Calculated results with some random noise added

We ran approximate HSE06 on a tin-vacancy complex in diamond cubic Si and found that its binding energy Eb ((Sn(Si)-Va(Si))^1+ from Sn(Si)^0 + Va(Si)^1+, positive = bound) is 1.51 eV.

We ran approximate HSE06 on hafnium-site indium paired with hafnium-site tantalum in baddeleyite-type HfO2 and found that its binding energy Eb ((In(Hf)-Ta(Hf))^1+ from In(Hf)^0 + Ta(Hf)^1+, positive = bound) is -0.25 eV.

When nitrogen-site carbon paired with a vacant nitrogen site in h-BN in P6_3/mmc is calculated with approximate HSE06 (remark: C_N–v_N(0) has rearranged away from the named sites), the binding energy Eb (neutral pair from neutral constituents, positive = bound) is 3.15 eV.

When calcium-site lanthanum paired with fluorine-site oxygen in alpha-CaF2 is calculated with approximate HSE06, the binding energy Eb (neutral pair from neutral constituents, positive = bound) is 5.77 eV.

When zirconium-site lanthanum paired with zirconium-site lanthanum in tetragonal ZrSiO4 in I4_1/amd is calculated with approximate HSE06, the binding energy Eb (neutral pair from neutral constituents, positive = bound) is -0.11 eV.

When aluminum-site beryllium paired with aluminum-site lithium in wurtzite AlN is calculated with approximate HSE06, the binding energy Eb ((Be(Al)-Li(Al))^1+ from Be(Al)^0 + Li(Al)^1+, positive = bound) is 0.03 eV.

When a substitutional carbon dopant paired with a substitutional carbon dopant in diamond-cubic Ge is calculated with approximate HSE06, the binding energy Eb ((C(Ge)-C(Ge))^1- from C(Ge)^0 + C(Ge)^0 + e⁻, positive = bound) is -1.16 eV.

We ran approximate HSE06 on F on O's site next to Hf on In's site in InGaZnO4 in P2/m (an ordered alloy) and found that its binding energy Eb (p-type limit, EF = Ev, positive = bound) is 0.31 eV.

We ran approximate HSE06 on silicon-site phosphorus paired with hydrogen in an interstitial position in 4H-SiC in P6_3mc and found that its binding energy Eb (p-type limit, EF = Ev, positive = bound) is -0.41 eV.

We ran approximate HSE06 on gallium-site manganese paired with hydrogen in an interstitial position in wurtzite GaN and found that its binding energy Eb (neutral pair from neutral constituents, positive = bound) is 2.77 eV.

When a zinc divacancy in zincite (ZnO) is calculated with approximate HSE06 (remark: the host may rearrange around v_Zn–v_Zn(0)), the binding energy Eb (neutral pair from neutral constituents, positive = bound) is 1.53 eV.

We ran approximate HSE06 on a nitrogen–silicon divacancy in sinoite (Si2N2O) (remark: v_N–v_Si(-2) can rearrange into a lower defect; v_N–v_Si can rearrange into a lower defect; v_N(0) can rearrange into a lower defect; v_N can rearrange into a lower defect; the host may rearrange around v_Si(-2); v_Si can rearrange into a lower defect) and found that its binding energy Eb ((Va(N)-Va(Si))^2- from Va(N)^0 + Va(Si)^2-, positive = bound) is 4.81 eV.

When a substitutional arsenic dopant paired with a substitutional beryllium dopant in cubic diamond (C) is calculated with approximate HSE06, the binding energy Eb ((As(C)-Be(C))^1- from As(C)^1+ + Be(C)^2-, positive = bound) is 2.11 eV.

When lanthanum-site silicon paired with lanthanum-site silicon in hexagonal La2O3 is calculated with approximate HSE06, the binding energy Eb ((Si(La)-Si(La))^2+ from Si(La)^1+ + Si(La)^1+, positive = bound) is -0.07 eV.

We ran approximate HSE06 on phosphorus-site sulfur paired with gallium-site zinc in cubic GaP and found that its binding energy Eb ((S(P)-Zn(Ga))^0 from S(P)^1+ + Zn(Ga)^1-, positive = bound) is 1.18 eV.

When germanium-site aluminum paired with germanium-site silicon in rutile GeO2 is calculated with approximate HSE06, the binding energy Eb ((Al(Ge)-Si(Ge))^1- from Al(Ge)^1- + Si(Ge)^0, positive = bound) is 0.32 eV.

When Si on In's site next to Ti on In's site in bixbyite In2O3 in Ia-3 is calculated with approximate HSE06, the binding energy Eb (n-type limit, EF = Ec, positive = bound) is 0.09 eV.

We ran approximate HSE06 on oxygen-site carbon paired with oxygen-site chlorine in monoclinic Ga2O3 (remark: C_O–Cl_O(+5) may not be converged; the host may rearrange around C_O–Cl_O(+5)) and found that its binding energy Eb ((C(O)-Cl(O))^5+ from C(O)^4+ + Cl(O)^1+, positive = bound) is -1.42 eV.

When a vacancy of O next to a vacancy of O in HfSiO4 in I41/amd is calculated with approximate HSE06, the binding energy Eb ((Va(O)-Va(O))^2+ from Va(O)^0 + Va(O)^2+, positive = bound) is 0.9 eV.

When oxygen-site carbon paired with zirconium-site yttrium in baddeleyite (ZrO2) is calculated with approximate HSE06, the binding energy Eb ((C(O)-Y(Zr))^3- from C(O)^2- + Y(Zr)^1-, positive = bound) is -0.84 eV.

When indium-site tin paired with indium-site zinc in ZB InP is calculated with approximate HSE06, the binding energy Eb (neutral pair from neutral constituents, positive = bound) is 1.19 eV.

We ran approximate HSE06 on strontium-site sodium paired with a vacant strontium site in tetragonal SrTiO3 (remark: sensitive to the host's soft mode; the perfect host can distort, which the reference lacks) and found that its binding energy Eb (n-type limit, EF = Ec, positive = bound) is -0.41 eV.

We ran approximate HSE06 on aluminum-site magnesium paired with copper in an interstitial position in alpha-Al2O3 (remark: Mg_Al–Cu_i can rearrange into a lower defect) and found that its binding energy Eb (neutral pair from neutral constituents, positive = bound) is 7.29 eV.

We ran approximate HSE06 on sulfur-site oxygen paired with hydrogen in an interstitial position in 2H-WS2 and found that its binding energy Eb (EF = Ev + Eg/2, positive = bound) is 1.12 eV.